We used a machine-learned model to estimate what the named method would give for every value below; these are not calculations or measurements. Some random noise has been added.

Our surrogate HSE06 hybrid DFT estimate of the binding energy (positive if they attract) (between neutral defects) for the complex formed by zinc on the boron site and an interstitial hafnium atom in h-boron nitride (P63/mmc) is 5.62 eV.
Method: surrogate HSE06 hybrid DFT; property: binding energy of the complex (energy cost of separating the pair) for neutral defects; structure: the N_O-O_i associate in rock-salt MgO; value: 1.14 eV.
Entry for the complex formed when a single N interstitial joins a vacancy whose nearest neighbours include one Te in Ge (germanium) (remark: all defects neutral): surrogate HSE06 hybrid DFT interstitial-to-cluster binding energy = 2.9 eV.
In surrogate r²SCAN+rVV10, the relaxed separation work associated with the interface between Rh(111) and VN(001) containing S at an areal density of 10.9 nm^-2 (remark: this method has passed no lab check, and failed one on pairs that react) is 0.78 J/m2.
As for an interstitial Fe atom sitting between the BaSi film and the Si(001) surface (remark: an idealized interface), the best-site segregation energy with surrogate r2SCAN meta-GGA comes out at -1.4 eV.
Density functional theory with surrogate HSE06 hybrid DFT puts the trap binding energy (last interstitial only, all species neutral, positive if trapped) for the defect in diamond cubic elemental silicon made by adding interstitial Cr to the vacancy-centred Se4V cluster at 0.1 eV.
